| Compound | Space group | Case | Method | Remark | Result |
|---|---|---|---|---|---|
| BiAgSCl₂ | Cmcm | S-on-Cl antisite (S_Cl), at the defect's most favorable μ limit | ML-r2SCAN with HSE06 band edges | further charges may be stable | ΔHf (EF = E_VBM + Eg/2) 0.1 eV |
| lanthanum trifluoride (LaF₃) | R3̄c | (0001) surface plane, from the bulk band edges | ML-HSE | - | VBM depth below vacuum 10.5 eV |
| PbSrSeS | P4/mmm | - | ML-r2SCAN+rVV10 | - | CBM effective mass 0.17 m_e |
| Sr3SnO | Pm-3m | Li on Sr's site | ML-DD-RSH-CAM | further charges may be stable | acceptor ionization energy (0/1-) 0.0 eV |
| Sc₅Si₃/Si(100) stack, with Cl segregated at the interface | - | - | ML-r2SCAN with HSE06 band edges | this method failed a lab check | Schottky barrier to the conduction band 0.2 eV |
| SnHgCo₂Se₄ | I4̄2m | Coᵢ diffusion, path: the easiest | ML-r2SCAN+rVV10 on a learned potential's paths | - | migration energy ΔEm 0.7 eV |
| amorphous Si62Zn33Ta5 oxynitride with 33% N | - | - | ML-r2SCAN+rVV10 | a learned potential made the glass | energy of formation ΔEf -2.0 eV/atom |
| AlCa₃As₃(210) | Pnma | - | ML-RPBE | - | Cl adsorption energy (RPBE) -1.3 eV |